AlGaSb (Al fraction 0.0625)/AlGaSb (Al fraction 0.9375) heterojunction (substrate: GaSb(110)) / ML-HSE06 + SOC (remark: this method failed a lab check) / barrier height for holes going from Al0.0625Ga0.9375Sb to Al0.9375Ga0.0625Sb 0.4 eV
Bi in Ni at 500 K / ML-r2SCAN / GB segregation free energy -1.2 eV
Cr2RaO6 (space group C2/m), Ra_Cr–Cr_Ra double antisite, charge: 0 / ML-r²SCAN+U / energy required to interchange two atoms on nearby lattice sites 5.1 eV
amorphous Nb76H24 at 2.340 g/cm³ / ML-r²SCAN+rVV10 (remark: a learned potential made the glass) / modulus of elasticity 140 GPa
ZrCu4Se4 (space group I-42m), (001) surface plane, from the bulk band edges / ML-r2SCAN / valence band maximum below the vacuum level 5.5 eV
a-Ga7As28Se65 (at.%) / an ML model of a learned potential / mass density ρ_m 4.3 g cm⁻³
F-43m ZnSe(111)B on Fm-3m NdSb(100) / ML-r²SCAN+rVV10 (remark: this method failed a lab check) / interfacial work of separation 1.0 J m-2
a-Si0.81Ca0.19O0.79N0.68 / ML-r2SCAN (remark: a learned potential made the glass) / static relative permittivity ε_r 8
face-centered cubic magnesium metal, Ru as a dilute alloying solute / ML-r2SCAN / impurity solution energy relative to its pure element 0.1 eV
CaPb3 on Ge(111) / ML-r²SCAN with HSE06 band edges (remark: this method failed a lab check) / Φ_Bn 0.5 eV
NiNbSc3As2 (space group P2/c) / ML-r2SCAN / incompressibility 109 GPa
Td-MoTe2/1L SnS2 junction / ML-r²SCAN+rVV10 with HSE06 band edges (remark: this method failed a lab check) / Φ_Bn 0.3 eV
Fm-3m KF(100) on P63/mmc MoS2(0001), fit 2 / ML-r²SCAN+rVV10 with HSE06 band edges / barrier height for holes going from KF to MoS2 -2.3 eV
Cu2O(111) covered by Pb(111) / ML-r²SCAN+rVV10 (remark: this method failed a lab check) / interfacial work of separation 1.1 J m-2
PtRbCsO3 (space group C2/m), (010) surface plane, from the bulk band edges / ML-r2SCAN / valence band maximum below the vacuum level 3.2 eV
Ru2Y5Sb (space group I4/mcm), (111) surface plane / ML-r2SCAN / surface energy γ 1.0 J m-2
Cd2Be2SeS3 (space group C2) / ML-HSEsol / low-frequency dielectric constant 9
amorphous As4S78Se18 / ML-r²SCAN+rVV10 (remark: a learned potential made the glass) / modulus of elasticity 11 GPa
Au3PtPd4ZnCa3 (space group Cm) / ML-r2SCAN / rigidity modulus 33 GPa
Cs2ZnCd2Te4 (space group Cc), temperature: 300 / ML-r²SCAN+rVV10 / lattice contribution to the thermal conductivity at 300 K (directional average, single isotope per element, r2SCAN + BTE) 0.4 W m-1 K-1
WSi2O6 (space group C2/c) / ML-r²SCAN+U / hole effective mass 6 mₑ
AlVTaO6 (space group P-62m), (20-21) surface, from the bulk band edges / ML-r²SCAN+U / valence band maximum below the vacuum level 6.7 eV
amorphous Cu66Al19Ni15 / ML-r2SCAN (remark: a learned potential made the glass) / material density 7.7 g cm⁻³
SrFeAs2Mg8 (space group Pmn2_1) / ML-r²SCAN+U / E_f -0.3 eV/atom
Sb on ZnO(0001) / ML-r2SCAN / areal energy density of the interface 0.9 J m-2
In3Y9N2 (space group P-3m1) / ML-r²SCAN+rVV10 / E_f -0.9 eV/atom
Rb7O3F (space group P-3m1), (0001) surface / ML-r2SCAN / valence band maximum below the vacuum level 1.7 eV
CuSiP3 (space group P-3m1) / ML-HSE06 / estimated band-gap energy 0.4 eV
rhombohedral KHoS2(10-11)/orthorhombic KAuO2(001) heterostructure / ML-r²SCAN+rVV10 with HSE06 band edges (remark: 4f levels left out) / barrier height for holes going from KHoS2 to KAuO2 -0.9 eV
TiNi2 (space group Pnma) / ML-r2SCAN / E_f -0.4 eV/atom
P4/mmm CuAu(110) on I-42m Cu2CdSiTe4(001) / ML-r²SCAN+rVV10 with HSE06 band edges (remark: this method failed a lab check) / Φ_Bn 0.5 eV
Pd2ZrK4I4Cl8 (space group C2), (110) surface plane, from the bulk band edges / ML-r²SCAN+rVV10 / valence band maximum below the vacuum level 6.0 eV